| crystal | symmetry | method | remark | result |
|---|---|---|---|---|
| orthorhombic Ta3Nb3S8 (tantalum niobium sulfide) | Cmmm | ML-r²SCAN | - | ΔHf -1.19 eV per atom |
| Pm-3m BaMoO3(100) on Fm-3m SrS(100) | - | ML-r2SCAN+rVV10 with HSE06 band edges | this method failed a lab check | Schottky barrier height for electrons 1.37 eV |
| melt-quenched amorphous Zn-Sn-Ti-O (cation ratio Zn:Sn:Ti = 62:32:6) | - | ML-r2SCAN+rVV10 | a learned potential made the glass | formation energy E_f -1.77 eV per atom |
| orthorhombic intermetallic Ti2TaMn2 | Cmcm | ML-r²SCAN | - | plasma frequency ωp 4.02 eV |
| film of a-Sc0.7Si0.3O1.65 on InSb | - | ML-r2SCAN with hybrid band edges | a learned potential made the glass; this method failed a lab check | CBO (Sc0.7Si0.3O1.65 relative to InSb) 3.71 eV |
| triclinic InPSe2S2 | P-1 | ML-r2SCAN+rVV10 | - | electron effective mass 0.91 m_0 |
| monoclinic Pd2AlGe (palladium aluminum germanide) | P21 | ML-r²SCAN | - | modulus of rigidity 50 GPa |
| Os(0001) in contact with rhombohedral perovskite-type LaAlO3(10−14) | - | ML-r2SCAN+rVV10 with HSE06 band edges | - | Schottky barrier height for electrons 1.89 eV |
| melt-quenched amorphous Ta-La-Y-Zr-O (cation ratio Ta:La:Y:Zr = 49:33:10:8) | - | ML-r2SCAN with HSE06's shift | a learned potential made the glass; this method failed a lab check | estimated Tauc-plot optical bandgap 5.03 eV |
| orthorhombic Cu3GeSe2S2 | Cmm2 | ML-r²SCAN | - | plasma frequency ωp 2.79 eV |
| Cu(100) covered by Cs(110), coincidence cell 4 | - | ML-r2SCAN+rVV10 | this method failed a lab check | work of interfacial separation 0.95 J m⁻² |
| orthorhombic Rb2NiAs2 (rubidium nickel arsenide) | Cmcm | ML-r²SCAN | - | bulk modulus B0 22.4 GPa |